Surrogate-model predictions

Q: What does surrogate HSE06 give for Na on the Ga site paired with Ta replacing an In atom in CuAu-I ordered InGaAs2 (an ordered alloy)?
A: The binding energy when E_F lies at mid-gap is 1.11 eV.

Task: estimate the ML-estimated HSE06 result for the Hf-on-Al substitution directly beside Fe at an interstitial site in α-Al2O3.
Answer: binding energy (positive if they attract) (Hf_Al(-1) + Fe_i(0) → Hf_Al–Fe_i(-1)) 1.36 eV

Task: estimate the ML-r2SCAN result for the +1 state of Ta(i) in GaAs (zinc-blende).
Answer: migration energy 1.57 eV

Task: estimate the surrogate HSE06 result for Si on the In sublattice paired with one P atom in place of a host In atom at nearest-neighbour distance in bixbyite In2O3 in Ia-3.
Answer: association energy for P_In(0) + Si_In(+1) → P_In–Si_In(+1) 0.84 eV

Task: estimate the ML-estimated HSE06 result for the V_O defect paired with substitutional Na on the Hf site at nearest-neighbour distance in HfZrO4 in Pc (an ordered alloy).
Answer: energy released by the reaction Na_Hf(-3) + v_O(-2) → Na_Hf–v_O(-5) -0.43 eV

Q: What does estimated HSE06 give for a nearest-neighbor pair of an extra, interstitial Li atom and Pt substituting for Si in 4H-SiC?
A: The binding energy of the pair in charge state -1 is 1.79 eV.

Q: What does estimated HSE06 give for a nearest-neighbor pair of copper in place of one boron atom and aluminum replacing a boron atom in h-BN in P63/mmc (remark: shallow levels aren't counted)?
A: The location of ε(0/-1) above the valence band edge is 1.79 eV.

Q: What does ML-predicted HSE06 give for a complex of an In atom occupying a Sn site and Te at an O site in rutile SnO2 (remark: shallow levels aren't counted)?
A: The E(+1/-1) − E_VBM is 1.72 eV.

Task: estimate the estimated HSE06 result for La on Zr's site next to Mn on Zr's site in monoclinic ZrO2 in P21/c.
Answer: binding energy of the +2 complex 0.5 eV

Q: What does ML-estimated HSE06 give for a complex of the Cl-on-N substitution and the H_i defect at nearest-neighbour separation in wurtzite AlN?
A: The binding energy for Cl_N(0) + H_i(-1) → Cl_N–H_i(-1) is 0.52 eV.

Task: estimate the ML-predicted HSE06 result for a nearest-neighbor pair of substitutional P on the Si sublattice and substitutional Ge on the Si sublattice in β-Si3N4.
Answer: binding energy associated with Ge_Si(0) + P_Si(+1) → Ge_Si–P_Si(+1) 0.05 eV

Task: estimate the ML-predicted HSE06 result for an indium atom occupying a lanthanum site paired with a Cr_i interstitial in hexagonal La2O3.
Answer: fixed-charge binding energy for In_La(0) + Cr_i(0) → In_La–Cr_i(0) 0.63 eV

Task: estimate the ML-HSE06 result for interstitial H next to interstitial Mn in Si2N2O in Cmc21 (remark: shallow levels aren't counted).
Answer: ε(0/-1) − E_V 5.31 eV

Task: estimate the ML-r2SCAN result for Fe migration by the interstitial mechanism in HfO2 in P21/c (monoclinic, charge +2).
Answer: migration enthalpy 3.42 eV

Q: What does ML-HSE06 give for the Mg vacancy and P substituting for O side by side in MgO in Fm-3m (remark: shallow levels aren't counted)?
A: The 0/-1 level, VBM-referenced is 2.4 eV.

Q: What does surrogate HSE06 give for the Hf_Ti-Y_Ti complex in rutile TiO2?
A: The binding energy (Fermi level at the host's own trapped hole's level) is -0.02 eV.

Q: What does ML-HSE06 give for Sb in place of one Sc atom beside Mg replacing a Sc atom in bixbyite Sc2O3?
A: The binding energy (positive if they attract) (Mg_Sc(0) + Sb_Sc(+2) → Mg_Sc–Sb_Sc(+2)) is 0.2 eV.

Q: What does ML-predicted HSE06 give for the Ge-on-Ce substitution as a nearest neighbour of Re on the Ce sublattice in fluorite CeO2 (remark: shallow levels aren't counted)?
A: The transition level above valence band (0/-1) is 2.98 eV.

Q: What does estimated HSE06 give for a complex of P on the Zn site and a V_O vacancy in wurtzite ZnO (remark: shallow levels aren't counted)?
A: The ε(+5/+3) referenced to the valence band edge is 0.61 eV.

Task: estimate the ML-estimated HSE06 result for the Sn_Sr substitutional defect paired with a single Cd atom replacing Ti at nearest-neighbour distance in antiferrodistortive SrTiO3.
Answer: binding energy associated with Cd_Ti(0) + Sn_Sr(+2) → Cd_Ti–Sn_Sr(+2) 0.34 eV

Q: What does ML-estimated HSE06 give for the nearest-neighbour configuration of Ti at a site normally held by Si and the Na_Si substitutional defect in ZrSiO4 in I41/amd?
A: The equilibrium binding energy at mid-gap is 0.2 eV.

Q: What does ML-HSE06 give for an Y vacancy beside a Ga atom occupying an Y site in cubic Y2O3 in Ia-3?
A: The complex binding energy with E_F at mid-gap is 0.42 eV.

Q: What does ML-estimated HSE06 give for a missing Ge atom paired with an extra, interstitial O atom in α-quartz GeO2 (remark: shallow levels aren't counted)?
A: The +1/0 ionization level above the VBM is 1.69 eV.

Task: estimate the surrogate r2SCAN result for Be atom at an interstitial site, q = +2 in cuprite Cu2O.
Answer: migration barrier 0.67 eV

Task: estimate the estimated HSE06 result for a vacant C site with B substituting for C as its nearest neighbour in C in Fd-3m.
Answer: neutral complex dissociation energy 3.88 eV

Task: estimate the ML-estimated HSE06 result for C on S's site next to interstitial C in sphalerite (ZnS) (remark: shallow levels aren't counted).
Answer: ε(+1/0) − E_V 0.53 eV

Q: What does ML-HSE06 give for the Al_Si-Se_O pair in α-quartz SiO2?
A: The binding energy, neutral complex from neutral partners is 2.06 eV.

Q: What does estimated HSE06 give for substitutional Be on the Ga site and La on the Ga sublattice side by side in GaSb-I?
A: The binding energy for E_F pinned at the valence band's top is 0.19 eV.

Task: estimate the ML-predicted r2SCAN result for interstitial helium diffusion in ZnTe in F-43m (zinc-blende, charge 0).
Answer: energy barrier for diffusion (excluding formation) 0.68 eV

Q: What does ML-predicted HSE06 give for the 1NN complex of a single K atom replacing Ga with substitutional Hf on the Ga site in β-Ga2O3 (remark: shallow levels aren't counted)?
A: The 0/-1 level, VBM-referenced is 1.22 eV.

Q: What does estimated HSE06 give for a nearest-neighbor pair of interstitial O and an extra, interstitial Cu atom in silicon (remark: shallow levels aren't counted)?
A: The thermodynamic +1/0 level above the valence band is 1.07 eV.

Q: What does ML-HSE06 give for a nearest-neighbor pair of an extra, interstitial Be atom and Sn on the Ga site in wurtzite GaN?
A: The equilibrium binding energy at mid-gap is -1.06 eV.